ReTi electrode on amorphous hafnium silicate / ML-r2SCAN meta-GGA (remark: a learned potential made the glass) / ideal work of separation with unrelaxed surfaces 2.62 J/m2